Estimates for ideal, clean interfaces

Within ML-r²SCAN+rVV10, P-6m2 WC(10-10) on P6422 TaSi2(10-11) is found to have a work of separation of 4.2 J/m².
ZrRh3(110) covered by TiAl3(112) was studied in ML-r²SCAN+rVV10, where its work of separation equals 4.7 J/m².
trigonal Si3N4(10-10) covered by Sr3V2O8(01-12) was studied in ML-r²SCAN+rVV10, where its work of separation equals 2 J/m².
TaO2(100) covered by PtAl(100) was studied in ML-r²SCAN+rVV10, where its work of separation equals 1.6 J/m².
Within ML-r²SCAN+rVV10, Ti6Ge5(011) covered by CuAl2(101) is found to have a work of separation of 3 J/m².
P4/nmm AcOBr(001) on I4/mmm Sr2TiO4(001) was studied in ML-r²SCAN+rVV10, where its work of separation equals 0.2 J/m².
KSnAs(10-10) covered by ZnSe(100) was studied in ML-r²SCAN+rVV10, where its work of separation equals 0.6 J/m².
SiO2(101) [I-42d] covered by Au(100) was studied in ML-r²SCAN+rVV10 (remark: this method failed a lab check: work of separation), where its work of separation equals 1.7 J/m².
Within ML-r²SCAN+rVV10, NiS(10-11) covered by SrHg(111) is found to have a work of separation of 2.5 J/m².
P63mc MoN(10-10) on Pm-3m YMg(110) was studied in ML-r²SCAN+rVV10, where its work of separation equals 3.4 J/m².
Ag3Sn(100) covered by YPt3(111) was studied in ML-r²SCAN+rVV10, where its work of separation equals 2.8 J/m².
Within ML-r²SCAN+rVV10, Bi2O2S(021) covered by rhombohedral InSe(0001) is found to have a work of separation of 0.3 J/m².